{"formula": "KCu2AuS2", "sg": "P3m1", "xc": "ML-r2SCAN+rVV10", "formation energy [eV per atom]": -0.50}
{"formula": "Cr6 Mn6 Zr1", "sg": "P6/mmm, no. 191", "xc": "ML-DFT-r2SCAN", "formation energy [eV per atom]": 0.12}
{"formula": "Cu1 Se3 Sr1 Ti1", "sg": "Cmcm, no. 63", "xc": "ML-DFT-r2SCAN", "formation energy [eV per atom]": -1.39}
{"formula": "La5 Ni1 Ru4", "sg": "P4/mmm, no. 123", "xc": "ML-DFT-r2SCAN", "formation energy [eV per atom]": -0.13}
{"formula": "Ba2 Ca3 Ge2 N6", "sg": "C2/c, no. 15", "xc": "ML-DFT-HSE06", "formation energy [eV per atom]": -0.70}
{"formula": "La2 Mg1 O4", "sg": "P-6, no. 174", "xc": "ML-DFT-r2SCAN", "formation energy [eV per atom]": -3.35}
{"formula": "Ca2 Pb1 Pd4 Sn1", "sg": "Pm-3n, no. 223", "xc": "ML-DFT-PBEsol", "formation energy [eV per atom]": -0.62}
{"formula": "Fe1 N4 Ni1 Sc4", "sg": "C2/m, no. 12", "xc": "ML-DFT-r2SCAN", "formation energy [eV per atom]": -1.55}
{"formula": "At13H13RhC12N12", "sg": "P1, no. 1", "xc": "ML-r2SCAN+rVV10", "formation energy [eV per atom]": 0.07}
{"formula": "Cr2 Ru3 V3", "sg": "Immm, no. 71", "xc": "ML-DFT-r2SCAN", "formation energy [eV per atom]": -0.19}
{"formula": "Ca3 O4 Zn1", "sg": "P2/m, no. 10", "xc": "ML-rev-vdW-DF2", "formation energy [eV per atom]": -2.67}
{"formula": "K3LiNp2Se6", "sg": "C2/m", "xc": "ML-r2SCAN+rVV10", "formation energy [eV per atom]": -1.62}
{"formula": "PtNb4Ni5", "sg": "P4/mmm", "xc": "ML-DFT-r2SCAN", "formation energy [eV per atom]": -0.23}
{"formula": "Ta3NbGaGe7", "sg": "Pmm2", "xc": "ML-DFT-r2SCAN", "formation energy [eV per atom]": -0.24}
{"formula": "Al5 Be4 O16 Pb3", "sg": "Pm, no. 6", "xc": "ML-r2SCAN+U", "formation energy [eV per atom]": -2.68}
{"formula": "Co3 Si1", "sg": "Fm-3m, no. 225", "xc": "ML-DFT-r2SCAN", "formation energy [eV per atom]": -0.25}